Machine-learning estimates, not calculations

Calculations on P4/mcc NbTe4(100) on I41/amd TbAsO4(100) with ML-r2SCAN+rVV10 (remark: this method failed a lab check: work of separation) yield a work of separation of 0.42 J/m².
Calculations on NbTe4(111) [P4/mcc]/Os(0001) [P6_3/mmc] with ML-r2SCAN+rVV10 yield a work of separation of 2.45 J/m².